Surrogate-model predictions

surrogate r2SCAN+rVV10 gives Fm-3m HfC(100) on P4/mmm CoPt(100) a W_sep of 2.9 J/m^2.

surrogate r2SCAN+rVV10 predicts that LaS(100)/LiGa(100) has a W_sep of 1.42 J/m^2.

surrogate r2SCAN+rVV10 predicts that Ca2Nb2O7(110)/TiO2(101) [I4_1/amd] has a W_sep of 1.02 J/m^2.

surrogate r2SCAN+rVV10 gives NbTe4(100)/Pt2Si(101) a W_sep of 1.2 J/m^2.

surrogate r2SCAN+rVV10 predicts that P4/mcc NbTe4(111) on P63/mmc Ti2AlC(0001) has a W_sep of 3.07 J/m^2.

surrogate r2SCAN+rVV10 predicts that PdHg(110)/Y3Ge4(001) has a W_sep of 1.9 J/m^2.

surrogate r2SCAN+rVV10 predicts that BaNbO3(111)/YCo5(0001) has a W_sep of 3.32 J/m^2.

surrogate r2SCAN+rVV10 gives a film of NiAl(110) on C-terminated W2C(110) (remark: this method has passed no lab check, and failed one on pairs that react) a W_sep of 2.6 J/m^2.